Output of a DFT surrogate for known or invented materials (not simulated directly)

Compound, Functional, Remark, Result
a-Ta0.5Tb0.5O1.71N0.19/1L WSe2 stack, ML-r²SCAN with hybrid band edges, a learned potential made the glass; this method failed a lab check; 4f levels left out, conduction-edge offset (Ta0.5Tb0.5O1.71N0.19 relative to WSe2) 1.49 eV
amorphous Ta0.6Pr0.4O2.1 on AlGaAs2, ML-r²SCAN with hybrid band edges, a learned potential made the glass; this method failed a lab check; 4f levels left out, conduction-edge offset (Ta0.6Pr0.4O2.1 relative to AlGaAs2) 0.92 eV
amorphous B0.7Ca0.3O1.35 on InAlAs2, ML-r²SCAN with hybrid band edges, a learned potential made the glass; this method failed a lab check, conduction-edge offset (B0.7Ca0.3O1.35 relative to InAlAs2) 2.86 eV
amorphous Er0.6La0.4O0.91N0.39 on 4H-SiC, ML-r²SCAN with hybrid band edges, a learned potential made the glass; this method failed a lab check; 4f levels left out, conduction-edge offset (Er0.6La0.4O0.91N0.39 relative to 4H-SiC) -0.28 eV
a-La0.7Ca0.3O1.35/GaN stack, ML-r²SCAN with hybrid band edges, a learned potential made the glass; this method failed a lab check, conduction-edge offset (La0.7Ca0.3O1.35 relative to GaN) 1.54 eV
a-LuO0.91N0.39/Si stack, ML-r²SCAN with hybrid band edges, a learned potential made the glass; this method failed a lab check, conduction-edge offset (Lu1O0.91N0.39 relative to Si) 1.15 eV
a-Nb0.8Ta0.2O2.5/SiGe stack, ML-r²SCAN with hybrid band edges, a learned potential made the glass; this method failed a lab check, conduction-edge offset (Nb0.8Ta0.2O2.5 relative to SiGe) 0.47 eV
a-Bi2O3/4H-SiC stack, ML-r²SCAN with hybrid band edges, a learned potential made the glass; this method failed a lab check, conduction-edge offset (Bi2O3 relative to 4H-SiC) -0.70 eV
a-Ta0.8Zr0.2O2.4/4H-SiC stack, ML-r²SCAN with hybrid band edges, a learned potential made the glass; this method failed a lab check, conduction-edge offset (Ta0.8Zr0.2O2.4 relative to 4H-SiC) 0.34 eV
a-La0.9Nd0.1O1.09N0.27/4H-SiC stack, ML-r²SCAN with hybrid band edges, a learned potential made the glass; this method failed a lab check; 4f levels left out, conduction-edge offset (La0.9Nd0.1O1.09N0.27 relative to 4H-SiC) -0.29 eV
amorphous La0.8Ti0.2O1.6 on SiGe, ML-r²SCAN with hybrid band edges, a learned potential made the glass; this method failed a lab check, conduction-edge offset (La0.8Ti0.2O1.6 relative to SiGe) 2.22 eV
a-Y0.7Tb0.3O1.5/4H-SiC stack, ML-r²SCAN with hybrid band edges, a learned potential made the glass; this method failed a lab check; 4f levels left out, conduction-edge offset (Y0.7Tb0.3O1.5 relative to 4H-SiC) -0.18 eV
amorphous Tb1O0.33N0.78 on monolayer WS2, ML-r²SCAN with hybrid band edges, a learned potential made the glass; this method failed a lab check; 4f levels left out, conduction-edge offset (Tb1O0.33N0.78 relative to WS2) 1.48 eV
a-Si2Sc2O7/4H-SiC stack, ML-r²SCAN with hybrid band edges, a learned potential made the glass; this method failed a lab check, conduction-edge offset (Si2Sc2O7 relative to 4H-SiC) 1.79 eV
a-Sc0.6Ca0.4O0.79N0.34/4H-SiC stack, ML-r²SCAN with hybrid band edges, a learned potential made the glass; this method failed a lab check, conduction-edge offset (Sc0.6Ca0.4O0.79N0.34 relative to 4H-SiC) -0.11 eV
a-Nb0.7Si0.3O1.43N0.61/InSb stack, ML-r²SCAN with hybrid band edges, a learned potential made the glass; this method failed a lab check, conduction-edge offset (Nb0.7Si0.3O1.43N0.61 relative to InSb) 1.71 eV
a-La0.6Zr0.4O1.24N0.31/InGaAs2 stack, "ML-r²SCAN with hybrid band edges, after melting in r²SCAN", this method failed a lab check, conduction-edge offset (La0.6Zr0.4O1.24N0.31 relative to InGaAs2) 2.28 eV
a-Al0.9Tm0.1O1.5/1L MoS2 stack, ML-r²SCAN with hybrid band edges, a learned potential made the glass; this method failed a lab check; 4f levels left out, conduction-edge offset (Al0.9Tm0.1O1.5 relative to MoS2) 2.37 eV
a-Lu0.6Ge0.4O1.7/1L MoTe2 stack, ML-r²SCAN with hybrid band edges, a learned potential made the glass; this method failed a lab check, conduction-edge offset (Lu0.6Ge0.4O1.7 relative to MoTe2) 1.43 eV
amorphous Ti0.7Si0.3O1.22N0.52 on 4H-SiC, ML-r²SCAN with hybrid band edges, a learned potential made the glass; this method failed a lab check, conduction-edge offset (Ti0.7Si0.3O1.22N0.52 relative to 4H-SiC) -0.28 eV
a-TiZrTe4/1L MoS2 stack, ML-r²SCAN with hybrid band edges, a learned potential made the glass; this method failed a lab check, conduction-edge offset (TiZrTe4 relative to MoS2) 1.19 eV
a-Mg0.8P0.2O1.3/4H-SiC stack, ML-r²SCAN with hybrid band edges, a learned potential made the glass; this method failed a lab check, conduction-edge offset (Mg0.8P0.2O1.3 relative to 4H-SiC) 1.10 eV
a-Lu0.9Ca0.1O1.45/Ge stack, ML-r²SCAN with hybrid band edges, a learned potential made the glass; this method failed a lab check, conduction-edge offset (Lu0.9Ca0.1O1.45 relative to Ge) 2.62 eV
a-Nb0.8Hf0.2O2.4/1L MoTe2 stack, ML-r²SCAN with hybrid band edges, a learned potential made the glass; this method failed a lab check, conduction-edge offset (Nb0.8Hf0.2O2.4 relative to MoTe2) -0.06 eV
a-BaO/Ge stack, ML-r²SCAN with hybrid band edges, a learned potential made the glass; this method failed a lab check, conduction-edge offset (BaO relative to Ge) 1.59 eV
a-Si0.7Be0.3O1.7/SiGe stack, ML-r²SCAN with hybrid band edges, a learned potential made the glass; this method failed a lab check, conduction-edge offset (Si0.7Be0.3O1.7 relative to SiGe) 3.60 eV
a-Ba0.7Ta0.3O1.45/GaN stack, ML-r²SCAN with hybrid band edges, a learned potential made the glass; this method failed a lab check, conduction-edge offset (Ba0.7Ta0.3O1.45 relative to GaN) 1.55 eV
a-Si0.6Sn0.4O2/1L MoS2 stack, ML-r²SCAN with hybrid band edges, a learned potential made the glass; this method failed a lab check, conduction-edge offset (Si0.6Sn0.4O2 relative to MoS2) 0.38 eV
a-Ta0.6Ti0.4O1.97N0.22/GaN stack, ML-r²SCAN with hybrid band edges, a learned potential made the glass; this method failed a lab check, conduction-edge offset (Ta0.6Ti0.4O1.97N0.22 relative to GaN) 0.76 eV
a-Ho2O3/Si stack, ML-r²SCAN with hybrid band edges, a learned potential made the glass; this method failed a lab check; 4f levels left out, conduction-edge offset (Ho2O3 relative to Si) 1.48 eV
amorphous Tb0.7P0.3Se1.1N0.47 on GaN, ML-r²SCAN with hybrid band edges, a learned potential made the glass; this method failed a lab check; 4f levels left out, conduction-edge offset (Tb0.7P0.3Se1.1N0.47 relative to GaN) 1.08 eV
amorphous Hf0.5Si0.5O1.45N0.36 on Si, ML-r²SCAN with hybrid band edges, a learned potential made the glass; this method failed a lab check, conduction-edge offset (Hf0.5Si0.5O1.45N0.36 relative to Si) 1.64 eV